ML estimates for real and hypothetical materials.

| Compound | Functional | Remark | Work of separation W_sep [J m-2] |
|---|---|---|---|
| Ru(0001) on Ti-ended Ti5Si3(0001) (Mn5Si3 structure) | ML-r2SCAN+rVV10 | this method failed a lab check | 4.52 |
| Ni(001) on KBr(001) (rock salt structure) | ML-r2SCAN+rVV10 | this method failed a lab check | 0.56 |
| Al3Sc(111) on Si3N4(10−10) (β-silicon nitride structure) | ML-r2SCAN+rVV10 | this method failed a lab check | 2.48 |
| Pb(001) on LiF(001) (rock salt structure) | ML-r2SCAN+rVV10 | this method failed a lab check | 0.23 |
| Cu(111) on SrSnO3(001) (orthorhombic perovskite structure) | ML-r2SCAN+rVV10 | this method failed a lab check | 1.48 |
| Pt3Sn(111) on V-ended SrVO3(001) (cubic perovskite structure) | ML-r2SCAN+rVV10 | this method failed a lab check | 1.18 |
| Sc(0001) on Mo2N(101) (anti-anatase structure) | ML-r2SCAN+rVV10 | this method failed a lab check | 4.43 |
| V(110) on Zr-ended SrZrO3(101) (orthorhombic perovskite structure) | ML-r2SCAN+rVV10 | this method failed a lab check | 2.15 |
| Ta(110) on ScN(001) (rock salt structure) | ML-r2SCAN+rVV10 | this method failed a lab check | 2.22 |
| TiN(001) on IrSi(011) (MnP structure) | ML-r2SCAN+rVV10 | this method failed a lab check | 1.96 |
| NiAl(110) on Pt2Si(100) (ThH2 structure) | ML-r2SCAN+rVV10 | this method failed a lab check | 3.19 |
| Pd(111) on Mo2N(101) (anti-anatase structure) | ML-r2SCAN+rVV10 | this method failed a lab check | 3.55 |